Approximate values from a learned model for known or invented materials.

ReMgSr<sub>2</sub>C<sub>4</sub> (space group Pmn2<sub>1</sub>, orthorhombic) / ML-HSE06 / estimated band gap: 0.00 eV
IrTlLiBrCl<sub>6</sub> (space group C2/m, monoclinic) / ML-HSE06 / estimated band gap: 1.67 eV
Sr4NiNb10O30 (space group Imm2) / ML-HSE06 / estimated band gap: 3.29 eV
MnSnSe3 (space group P21/m) / ML-HSE06 / estimated band gap: 0.00 eV
BiSe (space group R3m, rhombohedral) / ML-HSE06 / estimated band gap: 0.05 eV
AcCsS<sub>2</sub> (space group R-3m, rhombohedral) / ML-HSE06 / estimated band gap: 3.52 eV
Cd<sub>3</sub>SbP (space group P6<sub>3</sub>cm, hexagonal) / ML-HSE06+D3 / estimated band gap: 0.20 eV
TcK<sub>2</sub>Cl<sub>6</sub> (space group Fm-3m, cubic) / ML-HSE06 / estimated band gap: 3.02 eV
PH<sub>16</sub>C<sub>4</sub>Br<sub>2</sub>N (space group C2, monoclinic) / ML-HSE06 / estimated band gap: 5.55 eV
Zn<sub>2</sub>GeZrN<sub>4</sub> (space group Pmmn, orthorhombic) / ML-GW (G0W0@r2SCAN) / estimated band gap: 2.69 eV
K<sub>6</sub>Ta<sub>3</sub>Nb<sub>3</sub>O<sub>24</sub>As<sub>4</sub> (space group Pmc2<sub>1</sub>, orthorhombic) / ML-HSE06 / estimated band gap: 3.33 eV
Ni<sub>2</sub>YLaAs<sub>2</sub> (space group P-3m1, trigonal) / ML-HSE06 / estimated band gap: 0.00 eV
Al4GeAs2Se (space group I-42m) / ML-HSE06 / estimated band gap: 1.67 eV
SWO<sub>4</sub> (space group P-1, triclinic) / ML-HSEsol / estimated band gap: 1.18 eV
CH<sub>3</sub>Cl<sub>3</sub>Pu (space group Pnma, orthorhombic) / ML-HSE06 / estimated band gap: 2.71 eV
SnTi3S6 (space group P4/m) / ML-HSE06 / estimated band gap: 0.00 eV
Mo<sub>3</sub>Ta<sub>3</sub>In<sub>2</sub>S<sub>6</sub> (space group P6<sub>3</sub>, hexagonal) / ML-HSE06 / estimated band gap: 0.00 eV
C<sub>19</sub>H<sub>16</sub>BrNO<sub>2</sub> (space group P-1, triclinic) / ML-HSE06 / estimated band gap: 3.50 eV
C<sub>2</sub>H<sub>5</sub>O<sub>6</sub>As (space group P-1, triclinic) / ML-HSE06 / estimated band gap: 6.35 eV
Sr<sub>4</sub>SbPO (space group I4mm, tetragonal) / ML-GW (G0W0@r2SCAN) / estimated band gap: 2.29 eV
Pt<sub>4</sub>GaCr<sub>3</sub>Al<sub>3</sub>ScSe<sub>16</sub> (space group P-1, triclinic) / ML-HSE06 with spin-orbit coupling / estimated band gap: 0.32 eV
CdCl<sub>2</sub>·2H<sub>2</sub>O (space group C2/m, monoclinic) / ML-HSE06 / estimated band gap: 5.22 eV
Nb<sub>3</sub>AlO<sub>6</sub> (space group P-1, triclinic) / ML-HSE06 / estimated band gap: 0.80 eV
Mg4Ta2As3N3 (space group Cmcm) / ML-HSE06+D3 / estimated band gap: 0.03 eV
AgBaBO<sub>3</sub> (space group F-43m, cubic) / ML-HSE06 / estimated band gap: 3.19 eV
SnSe<sub>2</sub>O<sub>8</sub> (space group P-31c, trigonal) / ML-HSE06 / estimated band gap: 4.05 eV
Cr<sub>5</sub>B<sub>2</sub>F<sub>12</sub> (space group P-1, triclinic) / ML-HSE06 / estimated band gap: 3.17 eV
Ta2WO7 (space group C2/c) / ML-HSE06 / estimated band gap: 0.64 eV
Ni<sub>4</sub>CaO<sub>8</sub> (space group R-3m, rhombohedral) / ML-HSE06 / estimated band gap: 1.71 eV
Sr2Ga2HgO7 (space group Ima2) / ML-HSE06 / estimated band gap: 2.46 eV
YAsOSe (space group P4bm, tetragonal) / ML-HSE06 / estimated band gap: 0.00 eV
Pb<sub>3</sub>PSe<sub>2</sub> (space group Immm, orthorhombic) / ML-HSE06 / estimated band gap: 0.00 eV